Estimated by a model fitted to DFT

hafnium silicate in I4$_1$/amd, no. 141, Cd-Zn pair (Cd$_{\mathrm{Hf}}$–Zn$_{\mathrm{Si}}$) | surrogate HSE06 | binding energy of the complex (neutral pair from neutral constituents, isolated defects minus complex): 0.82 eV
cubic zinc sulfide, Sb-Ni pair (Sb$_{\mathrm{Zn}}$–Ni$_{\mathrm{i}}$) | estimated HSE06 | binding energy of the complex (neutral pair from neutral constituents, isolated defects minus complex): 0.42 eV
2H-MoS2 in P63/mmc, Hf on Mo's site next to W on Mo's site | ML-predicted HSE06 | binding energy of the complex ((Hf$_{\mathrm{Mo}}$–W$_{\mathrm{Mo}}$) (q = -1) from Hf$_{\mathrm{Mo}}$ (q = -1) + W$_{\mathrm{Mo}}$ (q = 0), isolated defects minus complex): -0.05 eV
gallium nitride, F-N pair (F$_{\mathrm{i}}$–N$_{\mathrm{i}}$) | ML-predicted HSE06 | binding energy of the complex (neutral pair from neutral constituents, isolated defects minus complex): 2.4 eV
wurtzite ZnO in P63mc, Fe on Zn's site next to interstitial K | estimated HSE06 | binding energy of the complex ((Fe$_{\mathrm{Zn}}$–K$_{\mathrm{i}}$) (q = +2) from Fe$_{\mathrm{Zn}}$ (q = +1) + K$_{\mathrm{i}}$ (q = +1), isolated defects minus complex): -0.45 eV
zinc-blende GaAs in F-43m, Sb on Ga's site next to Ti on Ga's site | surrogate HSE06 | binding energy of the complex (Fermi level in the middle of the gap, isolated defects minus complex): 0.02 eV
h-boron nitride, F-Li pair (F$_{\mathrm{N}}$–Li$_{\mathrm{i}}$) | ML-predicted HSE06 | binding energy of the complex ((F$_{\mathrm{N}}$–Li$_{\mathrm{i}}$) (q = +1) from F$_{\mathrm{N}}$ (q = 0) + Li$_{\mathrm{i}}$ (q = +1), isolated defects minus complex): 0.83 eV
silicon, defect pair of Ag at a substitutional site and vanadium at an interstitial site | ML-predicted HSE06 | binding energy of the complex ((Ag$_{\mathrm{Si}}$–vanadium$_{\mathrm{i}}$) (q = +2) from Ag$_{\mathrm{Si}}$ (q = 0) + vanadium$_{\mathrm{i}}$ (q = +2), isolated defects minus complex): 1.06 eV
4H-silicon carbide, defect pair of Si-site Na and Si-site vanadium | estimated HSE06 | binding energy of the complex (neutral pair from neutral constituents, isolated defects minus complex): 1.41 eV
wurtzite AlN in P63mc, In on Al's site next to Mn on Al's site | surrogate HSE06 | binding energy of the complex (Fermi level at the conduction band minimum, isolated defects minus complex): -0.02 eV
cubic yttrium oxide, Hf-W pair (Hf$_{\mathrm{Y}}$–W$_{\mathrm{Y}}$) | estimated HSE06 | binding energy of the complex ((Hf$_{\mathrm{Y}}$–W$_{\mathrm{Y}}$) (q = -1) from Hf$_{\mathrm{Y}}$ (q = 0) + W$_{\mathrm{Y}}$ (q = -1), isolated defects minus complex): 0.74 eV
beta-gallium oxide in C2/m, no. 12, Na-Zr pair (Na$_{\mathrm{Ga}}$–Zr$_{\mathrm{Ga}}$) | surrogate HSE06 | binding energy of the complex (neutral pair from neutral constituents, isolated defects minus complex): 3.72 eV
monoclinic HfO2 in P21/c, Nb on Hf's site next to W on Hf's site | ML-estimated HSE06 | binding energy of the complex ((Nb$_{\mathrm{Hf}}$–W$_{\mathrm{Hf}}$) (q = +1) from Nb$_{\mathrm{Hf}}$ (q = +1) + W$_{\mathrm{Hf}}$ (q = 0), isolated defects minus complex): 0.05 eV
α-Al2O3 in R-3c, Ga on O's site next to Sc on Al's site | ML-estimated HSE06 | binding energy of the complex (Fermi level at the valence band maximum, isolated defects minus complex): 0.35 eV
tetragonal strontium titanate in I4/mcm, no. 140, C-N pair (C$_{\mathrm{Sr}}$–N$_{\mathrm{O}}$) | surrogate HSE06 | binding energy of the complex (Fermi level at the host's own trapped hole's level, isolated defects minus complex): 0.93 eV
2H-tungsten diselenide in P6$_3$/mmc, no. 194, Sc-vacancy pair (Sc$_{\mathrm{W}}$–v$_{\mathrm{W}}$) | ML-HSE06 | binding energy of the complex ((Sc$_{\mathrm{W}}$–v$_{\mathrm{W}}$) (q = -1) from Sc$_{\mathrm{W}}$ (q = -1) + v$_{\mathrm{W}}$ (q = 0), isolated defects minus complex): 1.26 eV
cubic diamond (carbon), Ga-N pair (Ga$_{\mathrm{C}}$–N$_{\mathrm{C}}$) | surrogate HSE06 | binding energy of the complex (neutral pair from neutral constituents, isolated defects minus complex): 5.57 eV
α-quartz silica in P3$_2$21, no. 154, B-Nb pair (B$_{\mathrm{Si}}$–Nb$_{\mathrm{Si}}$) | estimated HSE06 | binding energy of the complex ((B$_{\mathrm{Si}}$–Nb$_{\mathrm{Si}}$) (q = -1) from B$_{\mathrm{Si}}$ (q = -1) + Nb$_{\mathrm{Si}}$ (q = 0), isolated defects minus complex): 0.47 eV
ordered Hf$_{0.5}$Zr$_{0.5}$O$_2$ in Pc, no. 7, As-O pair (As$_{\mathrm{Hf}}$–O$_{\mathrm{Hf}}$), an ordered alloy | ML-predicted HSE06 | binding energy of the complex ((As$_{\mathrm{Hf}}$–O$_{\mathrm{Hf}}$) (q = -3) from As$_{\mathrm{Hf}}$ (q = -1) + O$_{\mathrm{Hf}}$ (q = -2), isolated defects minus complex): 0.88 eV
rhombohedral LaAlO3 in R-3c, Ti on Al's site next to Ti on Al's site | ML-HSE06 | binding energy of the complex ((Ti$_{\mathrm{Al}}$–Ti$_{\mathrm{Al}}$) (q = +2) from Ti$_{\mathrm{Al}}$ (q = +1) + Ti$_{\mathrm{Al}}$ (q = +1), isolated defects minus complex): -0.05 eV
anatase titanium dioxide in I4$_1$/amd, no. 141, Sr-Na pair (Sr$_{\mathrm{Ti}}$–Na$_{\mathrm{i}}$) | estimated HSE06 | binding energy of the complex ((Sr$_{\mathrm{Ti}}$–Na$_{\mathrm{i}}$) (q = -1) from Sr$_{\mathrm{Ti}}$ (q = -2) + Na$_{\mathrm{i}}$ (q = +1), isolated defects minus complex): 0.25 eV
β-silicon nitride, Ge-Y pair (Ge$_{\mathrm{Si}}$–Y$_{\mathrm{Si}}$) | ML-HSE06 | binding energy of the complex ((Ge$_{\mathrm{Si}}$–Y$_{\mathrm{Si}}$) (q = -1) from Ge$_{\mathrm{Si}}$ (q = 0) + Y$_{\mathrm{Si}}$ (q = -1), isolated defects minus complex): -0.05 eV
α-SnO in P4/nmm, S on O's site next to Y on Sn's site | surrogate HSE06 | binding energy of the complex (Fermi level at the valence band maximum, isolated defects minus complex): -0.05 eV
germanium, Ga-Be pair (Ga$_{\mathrm{Ge}}$–Be$_{\mathrm{i}}$) | ML-estimated HSE06 | binding energy of the complex (Fermi level at the valence band maximum, isolated defects minus complex): 0.87 eV